Calculated results with some random noise added

[approximate r2SCAN] CaF2 (space group Fm-3m), interstitial Cr diffusion, fluorite-type, charge +3, unpaired electrons: 3: long-range migration barrier (in all three dimensions) = 2.02 eV
[approximate HSE06] C (space group Fd-3m), Mn migration by the interstitial mechanism, diamond-cubic, charge 0, unpaired electrons: 1 (remark: If the spin changes on the way, to 3 unpaired electrons, the barrier in r2SCAN could be as low as 1.38 eV; If the spin changes on the way, to 3 unpaired electrons, the barrier in HSE06 could be as low as 0.82 eV): migration barrier (in all three dimensions) = 1.17 eV